Surrogate-model predictions

polar orthorhombic HfO2 [Pca21], Sc-on-Hf substitution and a single Lu atom replacing Hf side by side
functional: estimated HSE06
remark: shallow levels aren't counted
ε(+2/+1) measured down from the conduction band edge: 5.67 eV

4H-SiC, nearest-neighbor pair of an extra, interstitial nitrogen atom and chlorine replacing a carbon atom
functional: surrogate HSE06
remark: shallow levels aren't counted
transition level below conduction band (0/-1): 0.21 eV

wurtzite AlN, As on the N sublattice and the Ta_Al substitutional defect on neighbouring sites
functional: surrogate HSE06
remark: shallow levels aren't counted
charge transition level (+1/0) below the conduction band minimum: 1.4 eV

zinc-blende ZnSe, Se monovacancy and a single P atom replacing Zn on neighbouring sites
functional: surrogate HSE06
remark: shallow levels aren't counted
charge transition level (+3/+1) below the conduction band minimum: 1.72 eV